These calculated values have been blurred a little, so none is exact.

When substitutional N on the O site paired with substitutional Ti on the Ga site (NO–TiGa) in monoclinic gallia (remark: N_O–Ti_Ga(+4) may not be converged) is treated with approximate DFT-HSE06, the transition level above valence band (+4/+2) is 0.55 eV.
If approximate PBE0 is used for substitutional N on the O site paired with an O vacancy defect (NO–VO) in o-hafnium dioxide (No. 29) (remark: the host may rearrange around N_O–v_O(+7); N_O–v_O(+7) may not be converged; N_O–v_O(+6) may not be converged; a level of N_O–v_O may be missing), the resulting transition level above valence band (+7/+6) is about 1.1 eV.
The predicted transition level above valence band (-1/-4) for substitutional Zn on the In site paired with an In vacancy defect (ZnIn–VIn) in bixbyite indium sesquioxide (remark: Zn_In–v_In(-4) may not be converged), using approximate DFT-HSE06, is 2.18 eV.
Applied to substitutional La on the Hf site paired with substitutional W on the Hf site (LaHf–WHf) in baddeleyite-type hafnium dioxide, approximate DFT-r2SCAN gives the transition level above valence band (0/-1) as 2.63 eV.
With exchange and correlation described by approximate PBE0, the transition level above valence band (+1/-1) for substitutional Si on the La site paired with an O vacancy defect (SiLa–VO) in A-type lanthanum(III) oxide is 4.75 eV.
Result for substitutional C on the O site paired with substitutional Zr on the Hf site (CO–ZrHf) in hafnium dioxide (No. 29), approximate PBE0 level, transition level above valence band (+1/-2): 3.6 eV.
We report the approximate DFT-HSE06 transition level above valence band (-2/-3) for W vacancy in 2H-WS2 (P63/mmc) (remark: v_W(-3) may not be converged) as about 1.55 eV.
Based on approximate DFT-HSE06, the transition level above valence band (0/-1) for Al on Hf's site in HfO2 (Pca21) is estimated at about 1.22 eV.
The transition level above valence band (-2/-3) that approximate DFT-HSE06 assigns to Sc on Hf's site next to a vacancy of O in monoclinic HfO2 (P21/c) (remark: at or just beyond a band edge in HSE06) is 5.92 eV.
Using approximate DFT-r2SCAN, we find that the transition level above valence band (-3/-4) for B on Be's site in wurtzite BeO (P63mc) (remark: B_Be(-4) can rearrange into a lower defect; B_Be(-4) may not be converged) is about 7.89 eV.
Here the transition level above valence band (0/-1) for substitutional Ti on the Mg site paired with H at an interstitial site (Ti<sub>Mg</sub>–H<sub>i</sub>) in magnesia (No. 225) is given by approximate DFT-r2SCAN as about 4.8 eV.
The approximate DFT-HSE06 functional places the transition level above valence band (+1/-2) for N on O's site next to Y on Ti's site in anatase TiO2 (I41/amd) at 2.4 eV.
According to approximate PBE0, the transition level above valence band (-1/-2) for substitutional C on the O site paired with substitutional Mg on the Si site (CO–MgSi) in alpha-quartz silicon dioxide (No. 154) equals 5.64 eV.
